Approximate values from a learned model for possibly hypothetical materials (not simulated directly):

In2BaGeSe6 (space group P1) by ML-r2SCAN meta-GGA => high-frequency dielectric constant 6.48
Cs3USe4(SeH)2·6H2O (space group C2/c) by ML-r2SCAN and r2SCAN+rVV10 => high-frequency dielectric constant 3.61